Estimates only: a machine-learned model predicted what each named method would give, and no value below is a calculation or measurement. Some random noise has been added.

For reference, the ML-DFT-r2SCAN film-substrate work of separation (including relaxation, with the impurity remaining on the surface where it is more stable) for Au (111) deposited over a sheet density of 1.2e15 O atoms per cm² on Sr-terminated SrHfO3 (101) (remark: not checked against measurements) is 0.67 J m⁻².
The ML-DFT-r2SCAN data give the segregation energy for the P_Si substitutional defect at the interface of amorphous SnO2 on Si (001) (remark: an idealized interface; a learned potential made the glass) as -0.85 eV.
The binding energy (positive if they attract) (between neutral defects) for the (Cu_Si + Zr_Ge) complex in zinc-blende SiGe (F4̄3m, no. 216, an ordered alloy), according to ML-DFT-HSE06, is about 1.8 eV.
Turning to the Os/Ge (111) interface with a single Ag interstitial (remark: an idealized interface), the ML-DFT-r2SCAN dopant segregation energy (best interface site relative to the semiconductor interior, negative if the interface is preferred) amounts to about -1.3 eV.
What does ML-r²SCAN+rVV10 give for the work of adhesion (energy per area to part the interface into relaxed surfaces, leaving the impurity where the energy is lower) of Ga (010) bonded to Sr-terminated SrVO3 (001) with 12.3 atoms of H per square nanometre in between (remark: this method has passed no lab check, and failed one on pairs that react)? about 0.6 J m⁻².
In this work, the energy of segregation (dopant at the optimal interface site minus dopant in the semiconductor) for one N atom in place of a host Si atom sitting between the Ta2AlC film and the Si (001) surface (remark: an idealized interface) at the ML-DFT-r2SCAN level is -2.68 eV.
Our ML-DFT-HSE06 estimate of the E_bind for neutral defects (isolated defects minus complex) for the lithium-phosphorus pair (LiSi–PC) in 4H-silicon carbide is about 4.00 eV.
This section concerns a tantalum substitutional on germanium adjacent to a tantalum substitutional on silicon (TaGe–TaSi) in zinc blende Si₀.₅Ge₀.₅ (an ordered alloy), whose binding energy (positive if they attract) (between neutral defects) in ML-DFT-HSE06 is 1.83 eV.
The value we adopt for the ML-DFT-r2SCAN segregation energy (dopant energy at the best interface site minus that inside the semiconductor) of Al at an interstitial site at the plane of contact between LaGe (relaxed from COD 7222537) and SiGe (110) (remark: an idealized interface) is about -2.9 eV.
For a vacancy of O next to interstitial Au in ZrSiO4 (I41/amd), ML-DFT-HSE06 gives the E_bind (positive means attraction) for neutral defects as about 6.4 eV.
The ML-r²SCAN+rVV10 result for the relaxed interfacial work of separation of Pd2Si (11-21) coated with Sb (0001), with 11.3 atoms/nm² of S at the boundary (remark: this method has passed no lab check, and failed one on pairs that react) is about 0.6 J m⁻².
Using ML-r²SCAN+rVV10, we find that the relaxed adhesion energy (work per area to split the interface, minimized over which surface keeps the impurity) for Pd2Si (11-21) coated with W (110), with a sheet density of 3.8e14 P atoms per cm² at the boundary (remark: this method has passed no lab check, and failed one on pairs that react) is about 2.5 J m⁻².
Estimated binding energy of the complex for neutral pair from neutral constituents (positive means attraction) for the Cd_Si–N_Si complex in zinc blende SiGe (an ordered alloy) (ML-DFT-HSE06): 1.2 eV.
We report the ML-DFT-HSE06 E_bind (neutral pair from neutral constituents, energy released on pairing) for the Zr_i-C_Ga associate in GaP as about 2.50 eV.
At the ML-DFT-r2SCAN level, the interface segregation energy for the Cu interstitial at the Si3Ge (001) face beneath a layer of amorphous Ga2O3 (remark: an idealized interface; a learned potential made the glass) is -1.42 eV.
Within the ML-DFT-HSE06 approximation, the association energy for neutral pair from neutral constituents (energy cost of separating the pair) for Co on a lattice site adjacent to La on a lattice site in cubic diamond (C) takes the value 2.9 eV.
Here the segregation energy for a single S interstitial at the buried interface of amorphous Sc0.8Y0.2O1.5-covered Si (001) (remark: an idealized interface; a learned potential made the glass) is given by ML-DFT-r2SCAN as about -2.5 eV.
